Machine-learning estimates, not calculations

When As on Hf's site next to Si on Hf's site in monoclinic HfO2 [P21/c] is calculated with ML-estimated HSE06 (remark: shallow levels aren't counted), the transition level above valence band (+2/+1) is 0.56 eV.
When a nearest-neighbor B_C–Feᵢ pair in 4H-SiC [P6₃mc] is calculated with estimated HSE06 (remark: shallow levels aren't counted), the transition level above valence band (+1/0) is 1.23 eV.